Compound & Symmetry & Case & Functional & Remark & Result \\
\hline
β-(AlxGa1−x)2O3 (x = 0.375)/β-Al0.75In0.5Ga0.75O3 heterojunction (substrate: β-Ga2O3(001)) & - & - & an ML model of a dielectric-dependent hybrid + SOC & this method failed a lab check & hole barrier from the first layer into the second -0.2 eV \\
Zn4Cd4Te7O & Ibam & - & ML-r2SCAN and r2SCAN+rVV10 & - & static dielectric constant 12 \\
K3Ce2ScSe6 & C2/m & (112) surface & ML-r2SCAN+rVV10 & - & ionization energy 3.0 eV \\
BiPtNpO6 & P212121 & - & ML-HSE06+D3 & - & predicted band gap 2.4 eV \\
Cd(ClO3)2·2H2O & P212121, orthorhombic & - & ML-r2SCAN+rVV10 & - & hole mass 10 m_e \\
Na2SeO4·H2O & P21, monoclinic & - & ML-DFT-HSE06 & - & electronic permittivity 2.3 \\
RhIrBi6 & Pmmn, orthorhombic & - & ML-DFT-r2SCAN & - & formation energy -0.1 eV per atom \\
Mn7Sb3PbS14 & R-3m, rhombohedral & - & ML-DFT-PBEsol & - & phonon-limited resistivity at 300 K 121 μΩ cm \\
SrPaWO6 & P-31c & - & ML-DFT-r2SCAN & - & formation energy -3.1 eV per atom \\
V4MnFe3 & P4/mmm & (112) surface & ML-DFT-r2SCAN & - & surface energy 2.6 J/m² \\
antifluorite Li2O(111)/tetragonal CuInSe2(110) stack & - & - & ML-r2SCAN+rVV10 with HSE06 band edges & - & valence offset (film less substrate) -1.4 eV \\
stack of two TaTe4Cl monolayers & - & - & ML-r2SCAN+rVV10 & this method failed a lab check & work of separation 0.31 J/m² \\
TaFeSi2 & Immm, orthorhombic & - & ML-DFT-r2SCAN & - & mean linear thermal expansion at 300 K 7 ppm/K \\
In0.75Al0.25As0.3125P0.125Sb0.5625/HgxMg1−xS (x = 0.5625) heterojunction (substrate: Ge(110)) & - & - & ML-HSE06 + SOC & this method failed a lab check & electron barrier from the first layer into the second -0.3 eV \\
CrHfSbO6 & P-1, triclinic & - & ML-DFT-r2SCAN & without LO-TO splitting & highest zone-center phonon 778 cm⁻¹ \\
PaO2F & Pbcn & - & ML-r2SCAN and HSE06 & - & static dielectric constant 19 \\
C8H11N4NaO8 & P-1 & - & ML-r2SCAN+rVV10 & - & hole mass 12 m_e \\
Ni2PdS4 & Imma, orthorhombic & - & ML-r2SCAN, quasi-harmonic to first order & - & mean linear thermal expansion at 300 K by r2SCAN 9 10⁻⁶/K \\
AlZr3N5 & P63, hexagonal & - & ML-DFT-r2SCAN & - & formation energy -1.6 eV per atom \\
Mg2Pt9Bi & P4/mmm, tetragonal & V_Bi^×, Bi-rich conditions & ML-DFT-r2SCAN & - & formation energy 1.6 eV \\
Sc6AlAs2O3 & C2/m, monoclinic & - & ML-DFT-r2SCAN & - & formation energy -2.1 eV per atom \\
Zr6Zn3Ag3Rh & Cm, monoclinic & - & ML-DFT-r2SCAN & - & formation energy -0.3 eV per atom \\
melt-quenched amorphous AlHfZrON (20.1 at.% Al, 12.5 at.% Hf, 5.3 at.% Zr, 54.6 at.% O and 7.4 at.% N) & - & - & ML-r2SCAN+rVV10 & a learned potential made the glass & Young's modulus 156 GPa \\
RbSr2TaNb2O10 & P-1 & - & ML-DFT-r2SCAN & - & formation energy -3.1 eV per atom \\